These calculated values have been blurred a little, so none is exact.

Q: What is the approximate HSE06 metastable (-/2-) charge transition level below the CBM for Al on Hf's site next to interstitial H in HfO2 (Pca21)? A: 2.8 eV.
For Mo interstitial migration in rhombohedral lanthanum aluminate (charge state +2, unpaired electrons: 4) (remark: If the spin changes on the way, to 2 unpaired electrons, the barrier in r2SCAN could be as low as 0.89 eV; If the spin changes on the way, to 2 unpaired electrons, the barrier in HSE06 could be as low as 0.89 eV; If the spin changes on the way, to 0 unpaired electrons, the barrier in r2SCAN in the smaller cell could be as low as 1.03 eV; In r2SCAN, in the smaller cell, this record's own spin lies at only 1.24 eV at the highest saddle of the path with 0 unpaired electrons), the Em (3D) at the approximate r²SCAN level of theory is about 2.05 eV.
Modelling Nb replacing Zr adjacent to F in an interstitial position in baddeleyite (zirconia) (remark: Nb_Zr–F_i can rearrange into a lower defect; the host may rearrange around F_i(0); F_i can rearrange into a lower defect) with approximate HSE06, one finds that the pair binding energy (neutral defects, isolated defects minus complex) is about 2.70 eV.
For diffusion of Zr-site Ga via Zr vacancies in monoclinic zirconia (charge state -5) (remark: The guest and the vacancy have formal charges of one sign, so they may repel, and be kept together only by the definition), the approximate r²SCAN upper limit on E_mig for 3D diffusion is about 3.02 eV.
Approximate r²SCAN | diffusion of Ti-site Mg via Ti vacancies in hcp titanium | activation energy for diffusion (Ea) | about 2.7 eV
The approximate r2SCAN+rVV10 result for the work of separation of Fm-3m Cu(110) on Fd-3m Bi2Sn2O7(110) (remark: this method failed a lab check: work of separation) is 1.2 J/m2.
Based on approximate r²SCAN, the pair binding energy (C(B)^+ + Si(B)^0 → (C(B)-Si(B))^+, isolated defects minus complex) for C replacing B adjacent to Si replacing B in h-boron nitride (#194) is estimated at 0.15 eV.
The predicted Em (3D) for Cu interstitial migration in bixbyite scandium oxide (charge state +1), using approximate r²SCAN, is about 0.1 eV.
Turning to Ti interstitial migration in orthorhombic yttrium fluoride (charge state +4), the approximate r²SCAN upper limit on E_mig for 3D diffusion amounts to about 2.02 eV.
